Crystal	Space group	System	Theory	Remark	Result
Al23VNi12Ge6Rh2	P3m1	-	ML-r2SCAN	-	shear elastic modulus 76 GPa
M-SmTaO4	-	-	ML-r2SCAN	-	average linear thermal expansion coefficient at 300 K 9 ×10⁻⁶ K⁻¹
tetragonal SrSc2ZnIn (001) surface	P4/nmm	-	ML-r²SCAN+rVV10	-	work function Φ 2.4 eV
Sr5Si3 deposited on H-terminated diamond(001)	-	-	ML-r2SCAN	-	interfacial energy 0.7 J m-2
non-crystalline La-Si-O-N (cation ratio La:Si = 55:45, N/(N+O) = 0.2)	-	-	an ML model of a learned potential	-	mass density (ρ) 5.0 g/cm³
La8Sc2Zn3Sn7Au14	Pmm2	-	ML-r²SCAN, from the Fermi surface	-	direction-averaged plasma frequency 2.7 eV
orthorhombic Hf4BN2	Cmcm	V(N)^0, in the nitrogen-rich limit	ML-r2SCAN	-	formation energy E_f 4.1 eV
Nb2V6Ga8Fe19PtW2	P63/mmc	-	ML-PBEsol	-	predicted energy gap 0.0 eV
rhombohedral HfS2	R-3m	H(i)	ML-HSE06	further charges may be stable	charge-state transition level (+/0) referenced to the VBM 1.8 eV
MgHg2Se3	Imm2	-	ML-r²SCAN+rVV10	-	shear elastic modulus 14 GPa
amorphous SiO2/HfO2 with an oxide layer of 75% Zr and 25% W	-	-	ML-r2SCAN	a learned potential made the glass; this method failed a lab check; the HfO2 is largely crystalline	threshold voltage shift -0.12 V
tetragonal CuAlS2 (102) surface	I-42d	-	ML-r²SCAN+rVV10	-	ionisation energy 5.5 eV
Li2PdO2(001)/trigonal GeO2(10-10)	-	-	ML-r²SCAN+rVV10 with HSE06 band edges	-	VBM of Li2PdO2 relative to GeO2 2.2 eV
BiOBr monolayer/IrTe2 interface	-	-	ML-r²SCAN+rVV10 with HSE06 band edges	this method failed a lab check	electron barrier height 0.2 eV
CeNi2P2	I4/mmm	(001) surface	ML-RPBE	-	nitrogen adsorption energy calculated with the RPBE functional -0.8 eV
trigonal CaCO3	P321	-	ML-r2SCAN	-	bulk modulus B0 75 GPa
film of Sc2S3(001) on Ti6O(0001)	-	-	ML-r²SCAN+rVV10	this method failed a lab check	interface separation energy 2.4 J m-2
Al0.75Ga0.25As0.3125P0.6875/In0.125Ga0.875Sb on GaAs(110)	-	-	ML-HSE06 + spin-orbit coupling	this method failed a lab check	VBM of Al0.75Ga0.25As0.3125P0.6875 relative to In0.125Ga0.875Sb -1.9 eV
orthorhombic CeSi	Cmcm	-	ML-r²SCAN+rVV10	-	predicted energy gap 0.0 eV
monoclinic BiRuF4	P2_1/c	-	ML-r²SCAN+U	without LO-TO splitting	highest phonon wavenumber at q = 0 (without LO–TO splitting) 476 cm⁻¹
non-crystalline Ga–Sb–Se (14 at.% Ga, 38 at.% Sb and 48 at.% Se)	-	-	ML-r²SCAN+D3	a learned potential made the glass	energy of formation (E_form) -0.3 eV atom⁻¹
rhombohedral Ba7Zr(BO3)6	R-3	-	ML-r2SCAN	-	r2SCAN electronic dielectric constant 3.2
film of TiSi(110) on Ni(100), coincidence cell 2	-	-	ML-r²SCAN+rVV10	this method failed a lab check	interface separation energy 4.2 J m-2
RuAs2	Pna21	-	ML-r2SCAN	-	conduction-band effective mass 0.9 m_0